Estimated by a model fitted to DFT

the C15 NdPt2(110)/tetragonal Ta3B2(110) interface was studied in ML-r2SCAN+rVV10, where its W_sep equals 4.2 J/m². Within ML-r2SCAN+rVV10, F-43m ZnSe(100) on R-3m NaInS2(10-14) is found to have a W_sep of 0.73 J/m². the cubic ZnS(110)/rhombohedral BaTiF6(11-20) interface was studied in ML-r2SCAN+rVV10, where its W_sep equals 0.22 J/m². Within ML-r2SCAN+rVV10, the marcasite-type NiSb2(101)/orthorhombic Zn2SnO4(010) [spinel (110)] interface (remark: this method failed a lab check: work of separation) is found to have a W_sep of 1.68 J/m². Within ML-r2SCAN+rVV10, Fd-3m ZrW2(110) on I4/mmm NbGa3(112) is found to have a W_sep of 4.14 J/m². the β′-NbRu(101)/WC-type ZrTe(10-10) interface was studied in ML-r2SCAN+rVV10, where its W_sep equals 1.98 J/m². the L12 HfIr3(100)/D022 NbGa3(001) interface was studied in ML-r2SCAN+rVV10, where its W_sep equals 5.73 J/m². the cubic YSb(100)/bcc V(100) interface was studied in ML-r2SCAN+rVV10, where its W_sep equals 2.78 J/m². Within ML-r2SCAN+rVV10, Pt3Sn(111) on top of fluorite-structured BaF2(111) (remark: this method failed a lab check: a work of adhesion's change between two substrates) is found to have a W_sep of 0.51 J/m². Co(0001) on top of matlockite-structured BiOCl(001) was studied in ML-r2SCAN+rVV10 (remark: this method failed a lab check: a work of adhesion's change between two substrates), where its W_sep equals 0.47 J/m². the cubic Fe(110)/orthorhombic SrNbO3(100) interface was studied in ML-r2SCAN+rVV10, where its W_sep equals 2.9 J/m². the fcc Pt(110)/hexagonal Ta2GaC(0001) interface was studied in ML-r2SCAN+rVV10, where its W_sep equals 6.24 J/m². Within ML-r2SCAN+rVV10, the hexagonal Nb3S4(11-20)/cubic MgAu(100) interface is found to have a W_sep of 1.37 J/m². Within ML-r2SCAN+rVV10, P6/mmm YGa2(10-11) on R3m BaTiO3(11-20) (remark: this method failed a lab check: work of separation) is found to have a W_sep of 1.64 J/m². Within ML-r2SCAN+rVV10, the tetragonal Cr5B3(101)/orthorhombic AlInN2(100) [wurtzite (11-20)] interface (remark: this method failed a lab check: work of separation) is found to have a W_sep of 3.19 J/m². Within ML-r2SCAN+rVV10, the cubic NaCl(100)/tetragonal ZrO2(001) interface is found to have a W_sep of 0.31 J/m².